Learned estimates of DFT results for possibly hypothetical materials

[ML-r²SCAN] holmium nickel carbide Ho3Ni2C6 (#176): plasma frequency = 2.29 eV
[ML-r²SCAN] LiO2C2 (#58): εs = 6.15
[ML-r2SCAN with HSE06 band edges] bismuth gallium iridium sulfide BiGaIr2S6 (#11), manganese substitutional on iridium (remark: further charges may be stable): acceptor ionization energy (0/-) = 0.52 eV
[ML-r2SCAN+rVV10] aluminum arsenide (AlAs) (#136), (201) face: surface energy γ = 0.84 J m-2